Machine-learning estimates, not calculations

Q: What does ML-r2SCAN+rVV10 give for Fm-3m ScB12(110) on R-3c GaF3(01-12) (remark: this method failed a lab check: work of separation)?
A: The work of separation is 1.34 J/m².

Q: What does ML-r2SCAN+rVV10 give for body-centered tetragonal In(101)/tetragonal Zr₂Ni(110)?
A: The work of separation is 2.9 J/m².

Task: estimate the ML-r2SCAN+rVV10 result for tetragonal Ta₂Ni(211)/cubic AuZn(110).
Answer: work of separation 3.6 J/m²

Q: What does ML-r2SCAN+rVV10 give for Cmcm HfSi2(021) on I-42d CuInSe2(101) (remark: this method failed a lab check: work of separation)?
A: The work of separation is 1.03 J/m².

Task: estimate the ML-r2SCAN+rVV10 result for Fm-3m Xe(110) on Pca21 HfO2(110).
Answer: work of separation 0.26 J/m²

Q: What does ML-r2SCAN+rVV10 give for rhombohedral NaErS₂(101̄1)/hexagonal CdSe(112̄0)?
A: The work of separation is 0.51 J/m².

Task: estimate the ML-r2SCAN+rVV10 result for cubic GaN(110)/tetragonal Ba₂ZrO₄(001).
Answer: work of separation 0.93 J/m²

Task: estimate the ML-r2SCAN+rVV10 result for Cmcm YSi(111) on C2/m In2Si2O7(010) (remark: this method failed a lab check: work of separation).
Answer: work of separation 2.13 J/m²

Q: What does ML-r2SCAN+rVV10 give for antiperovskite Ti₃AlC(110)/hexagonal PbI₂(0001) (remark: this method failed a lab check: work of separation)?
A: The work of separation is 1.43 J/m².

Task: estimate the ML-r2SCAN+rVV10 result for F-43m ZnS(110) on Pm-3m RbHgF3(110).
Answer: work of separation 1.12 J/m²

Q: What does ML-r2SCAN+rVV10 give for orthorhombic W₂C(111)/TiO₂(100) (P4₂/mnm) (remark: this method failed a lab check: work of separation)?
A: The work of separation is 1.94 J/m².

Task: estimate the ML-r2SCAN+rVV10 result for Ce(001) on Mo2N(101) (anti-anatase structure) (remark: this method has passed no lab check, and failed one on pairs that react).
Answer: work of separation 3.84 J/m²

Task: estimate the ML-r2SCAN+rVV10 result for mullite-type Bi₂Al₄O₉(010)/orthorhombic LaCrO₃(001).
Answer: work of separation 0.83 J/m²

Task: estimate the ML-r2SCAN+rVV10 result for hexagonal WC(101̄0)/rutile CoF₂(110) (remark: this method failed a lab check: work of separation).
Answer: work of separation 0.88 J/m²

Q: What does ML-r2SCAN+rVV10 give for tetragonal MnPd(110)/CsCl-type NdCd(110)?
A: The work of separation is 2.56 J/m².

Task: estimate the ML-r2SCAN+rVV10 result for the Sr(111)/KCl(001) interface (remark: this method failed a lab check: a work of adhesion's change between two substrates).
Answer: work of separation 0.21 J/m²

Task: estimate the ML-r2SCAN+rVV10 result for hexagonal WC(101̄0)/tetragonal Ta₂B(101).
Answer: work of separation 4.92 J/m²

Task: estimate the ML-r2SCAN+rVV10 result for C15 YRh₂(111)/tetragonal BaO₂(001) (remark: this method failed a lab check: work of separation).
Answer: work of separation 3.62 J/m²

Task: estimate the ML-r2SCAN+rVV10 result for cubic V₃Ge(110)/orthorhombic PdSi(111).
Answer: work of separation 4.69 J/m²

Q: What does ML-r2SCAN+rVV10 give for Cmcm HfGe2(010) on Pm-3n W(110)?
A: The work of separation is 4.29 J/m².

Task: estimate the ML-r2SCAN+rVV10 result for hexagonal NbN(101̄1)/hexagonal Ru(101̄1).
Answer: work of separation 4.6 J/m²

Q: What does ML-r2SCAN+rVV10 give for Pm-3m ScPt3(111) on P21/c MoO2(10-1)?
A: The work of separation is 2.26 J/m².

Q: What does ML-r2SCAN+rVV10 give for CsCl-type NdZn(100)/tetragonal Ag₄SiO₄(101) (remark: this method failed a lab check: work of separation)?
A: The work of separation is 3.4 J/m².

Q: What does ML-r2SCAN+rVV10 give for P-3m1 MgI2(0001) on R-3m B(01-12)?
A: The work of separation is 0.28 J/m².